Surrogate-model predictions

* P4/nmm NaMgAs(101) on Imma Zn2SnO4(001) [spinel (100)]: ML-predicted r2SCAN+rVV10 work of separation W_sep 1.74 J/m²
* Au(110) grown on Nb3Se4(10-10): ML-predicted r2SCAN+rVV10 work of separation W_sep 1.52 J/m²